Machine-learning estimates, not calculations

formula, system, theory, remark, transition level above valence band (0/-1) [eV]
β-Si3N4, S_N-Zn_Si pair, ML-estimated HSE06, shallow levels aren't counted, 0.91